All results below come from a machine-learned surrogate that estimates what the named method would give; none is a calculation or measurement. Some random noise has been added.

Q: What is the estimated HSE06 binding energy (positive if they attract) (between neutral defects) for a substitutional nitrogen impurity at the arsenic site complexed with a substitutional bismuth impurity at the boron site ($\mathrm{N_{As}}$–$\mathrm{Bi_{B}}$) in zinc-blende boron monoarsenide? A: 3.02 eV.
The E_bind for neutral pair from neutral constituents (> 0 is attractive) for a pair made of substitutional F on the O site and substitutional Se on the O site in monoclinic zirconium(IV) oxide, according to estimated HSE06, is about 0.4 eV.
The binding energy E_b (positive = bound) for neutral pair from neutral constituents obtained with estimated HSE06 for silver in an interstitial position neighboring manganese in an interstitial position in cubic boron monoarsenide is 0.6 eV.
For the binding energy (positive if they attract) (between neutral defects) for the complex formed by Ta at an interstitial site and Se substituting for C (Ta_i–Se_C) in 4H-SiC, the estimated HSE06 value is about 0.2 eV.
This section concerns a pair made of Ag on the Si site and Cl on the C site in zinc-blende SiC, whose pair binding energy (neutral pair from neutral constituents, energy released on pairing) in estimated HSE06 is about 4.0 eV.
